| Formula | Space group | Theory | Phonon contribution to the Helmholtz free energy (T = 298 K) [meV atom⁻¹] |
|---|---|---|---|
| Hf2CSb | No. 166 | ML-r2SCAN meta-GGA | -8 |